Compound; Symmetry; System; Theory; Remark; Result
Cu6Hg2SrPd8; No. 115; -; ML-DFT-r2SCAN; without LO-TO splitting; highest optical phonon frequency at Γ 227 1/cm
Na2CoCO4; No. 2; neutral O vacancy, μ_O at the O-rich limit; ML-r2SCAN+U; -; formation energy 4.75 eV
AgGaO2; R-3m; Mn on Ga's site; ML-DD-RSH-CAM; further charges may be stable; (+1/0) donor level above the valence band 0.98 eV
Rh(111) on ZnAl2O4(001) (spinel structure); -; -; ML-r2SCAN+rVV10; this method failed a lab check; ideal work of separation (W_sep) 1.18 J/m2
Sc24TiGeO40; No. 160; -; ML-r2SCAN, quasi-harmonic to first order; -; r²SCAN orientation-averaged coefficient of linear thermal expansion at 300 K 6.4 ppm/°C
KRhS2; R-3m; N on S's site; ML-r2SCAN+rVV10 with HSE06 band edges; further charges may be stable; (+1/0) donor level above the valence band 0.34 eV
ErRuTeO6; P-31c; -; ML-r2SCAN+U and HSE06; -; static k value 13.2
1L PbI2 contacted by TaC(100); -; -; ML-r2SCAN+rVV10 with HSE06 band edges; this method failed a lab check; n-SBH -0.49 eV
BiYGeO5; No. 15; -; ML-DFT-HSE06; -; ε∞ 4.09
Ca3V on amorphous ZrO2; -; -; ML-DFT-r2SCAN; "a learned potential made the glass; this method failed a lab check"; effective work function of the metal on the dielectric 3.55 eV
amorphous silicon yttrium phosphorus oxide (Si0.69Y0.16P0.15O1.995); -; -; ML-DFT-r2SCAN; a learned potential made the glass; εs 5.45
CaSn(CO3)2; No. 4; -; ML-r2SCAN+U, with HSE06's ε∞; -; static k value 11.2
Na2SmGe2P2Se9S6; No. 2; -; ML-r2SCAN+rVV10; -; average electron effective mass 2.25 m_e
1L GaS contacted by Fe(110); -; -; ML-r2SCAN+rVV10; -; energy per unit area to separate the interface into unrelaxed slabs 1.14 J/m2
Al7Zn2CoTe2As8; P1; -; ML-GW (G₀W₀@r2SCAN); -; estimated band-gap energy 0.86 eV
La4TaNbCu3O14; P-1; -; ML-DFT-r2SCAN; -; bulk modulus 144 GPa
LuZr gate electrode on Al2O3; -; -; ML-DFT-r2SCAN; "a learned potential made the glass; this method failed a lab check"; effective work function of the metal on the dielectric 3.46 eV
Cs3RbCaCr3I12; No. 2; -; ML-r2SCAN+rVV10; -; effective mass (holes) 9.0 m_e
ScCu2Ga on Ga2AsSb(001); -; -; ML-DFT-r2SCAN; -; specific interfacial energy 0.16 J/m2
La3Al3Pt2; No. 189; -; ML-DFT-r2SCAN; -; bulk modulus 75 GPa
BaBi2O4; No. 12; Pb on the Bi site; ML-DFT-HSE06; further charges may be stable; acceptor ionization energy (0/-1) 1.06 eV
Cs3GaP2; No. 72; -; ML-DFT-HSE06; -; estimated band-gap energy 1.48 eV
Ga3AsTe; P3m1; -; ML-r2SCAN+rVV10; -; formation energy from the elements -0.28 eV/atom
YGa7Ag8Se16; P1; -; ML-r2SCAN+rVV10; -; average linear thermal expansion coefficient at 300 K 6.0 ppm/°C